Rough figures, taken from calculations and perturbed at random

Within approximate HSE06, Al_Ti with a neighbouring V_Ti, q = -5 in TiO2 (rutile) (remark: The guest and the vacancy have formal charges of one sign, so they may repel, and be kept together only by the definition) is found to have a migration barrier (in all three dimensions) of 1.44 eV.
Within approximate HSE06, the P-on-Si substitution adjacent to the F_O substitutional defect in Si2N2O (space group Cmc21) (remark: the host may rearrange around F_O(0)) is found to have a neutral-state association energy of 4.18 eV.
Substitutional Ge on the Y sublattice beside substitutional Ge on the Y sublattice in bixbyite Y2O3 was studied in approximate HSE06, where its E(+2/0) − E_VBM equals 3 eV.
Within approximate HSE06, the Mg_Hf-Y_Zr pair in Hf0.5Zr0.5O2 in hafnia's polar orthorhombic form, with Hf and Zr in alternate (001) planes (remark: the host may rearrange around Mg_Hf–Y_Zr(0)) is found to have a transition level above valence band (0/-1) of 1.17 eV.